Rough figures, taken from calculations and perturbed at random

approximate hybrid DFT (HSE06) gives interstitial B (B$_{\mathrm{i}}$) diffusion in GaAs (gallium(III) arsenide) in No. 216 (zinc-blende, singly negative) a migration barrier for 3D diffusion of 0.77 eV.
approximate DFT (r2SCAN) predicts that interstitial Ru (Ru$_{\mathrm{i}}$) diffusion in LiTaO$_{3}$ (lithium tantalate) in No. 161 (rhombohedral, doubly positive) has a migration barrier for 3D diffusion of 2.87 eV.
approximate DFT (r2SCAN) gives Al migration by the interstitial mechanism in La2O3 in P-3m1 (hexagonal, charge +3) (remark: The lowest form distorts the whole of the smaller supercell, so paths through it had only the larger one's lighter search; The lowest form's or the saddle's largest moves, in the smaller cell and then in HSE06, add up to over 0.8 Å, so HSE06's value is less sure) a migration barrier within the (0 0 1) plane of 1.48 eV.
approximate DFT (r2SCAN) gives Mo-vacancy-assisted migration of Mo-site Ag in Mo (molybdenum) in No. 229 (bcc) a migration barrier for 3D diffusion of 1.76 eV.
approximate DFT (r2SCAN) predicts that Cu migration by the vacancy mechanism in NiSi in Pnma (orthorhombic, on Ni's site, paired with a vacancy of Ni) has a migration barrier along [0 1 0] of 2.64 eV.
approximate DFT (r2SCAN) predicts that C migration by the interstitial mechanism in InGaAs2 in P-4m2 (ordered zinc-blende, charge 0, unpaired electrons: 2) (remark: The search reached its limit of time before it had tried every likely hop, so a lower path is likelier than usual; In r2SCAN, with 0 unpaired electrons, a form that isn't compact lies up to 0.2 eV below the one that the barrier counts from; In r2SCAN, at the highest saddle, a mostly filled level lies 0.22 eV above the host's conduction edge, so with that method's gap the defect may not hold this charge there; In HSE06 the form with 0 unpaired electrons is 0.08 eV lower, and its own barrier is 0.68 eV) has a migration barrier within the (0 0 1) plane of 0.65 eV.
approximate DFT (r2SCAN) gives interstitial Ga (Ga$_{\mathrm{i}}$) diffusion in Al$_{2}$O$_{3}$ (aluminum oxide) in No. 167 (corundum, triply positive) a migration barrier for 3D diffusion of 1.77 eV.
approximate hybrid DFT (HSE06) predicts that interstitial N (N$_{\mathrm{i}}$) diffusion in SiC (silicon carbide) in No. 186 (4H, net charge 0, unpaired electrons: 1) has a migration barrier within the (0 0 1) plane of 2.47 eV.